Formula; Symmetry; Theory; Hole mass [m_e]
ZrTi2Ni4Sb4; I-42m; ML-DFT-r2SCAN; 1.12
RbK4CuAs2; P21; ML-DFT-r2SCAN; 4.6
triclinic Mg7(HSbO4)4(SbO4)2; P-1; ML-DFT-r2SCAN; 7.6
orthorhombic Ba2RhSO6; Pmmm; ML-DFT-r2SCAN; 2.80